Estimates for ideal, clean interfaces

At the ML-r2SCAN+rVV10 level, orthorhombic CrB₄(001) grown on orthorhombic AlInN₂(010) [wurtzite (10-10)] (remark: this method failed a lab check: work of separation) shows a work of separation of 2.43 J/m². According to ML-r2SCAN+rVV10, cubic LaSb(100) grown on cubic GaN(110) (remark: this method failed a lab check: work of separation) has a work of separation of 1.81 J/m². According to ML-r2SCAN+rVV10, rhombohedral LaCuO₃(11-20) grown on orthorhombic BaNb₂O₆(010) (remark: this method failed a lab check: work of separation) has a work of separation of 1.42 J/m². At the ML-r2SCAN+rVV10 level, cubic TmAu(110) grown on tetragonal Sr₃SiO₅(110) (remark: this method failed a lab check: work of separation) shows a work of separation of 1.36 J/m². According to ML-r2SCAN+rVV10, I4/mcm Ta2B(001) on P-1 Nb2Se9(001) (remark: this method failed a lab check: work of separation) has a work of separation of 3.67 J/m². At the ML-r2SCAN+rVV10 level, cubic BaMoO₃(110) grown on tetragonal Ba₂CaWO₆(110) (remark: this method failed a lab check: work of separation) shows a work of separation of 0.97 J/m². At the ML-r2SCAN+rVV10 level, hexagonal MoP(0001) grown on hexagonal ZnO(0001)A (remark: this method failed a lab check: work of separation) shows a work of separation of 3.54 J/m². According to ML-r2SCAN+rVV10, I41/amd Zr9S2(001) on Pm-3m HfRu(100) has a work of separation of 5 J/m².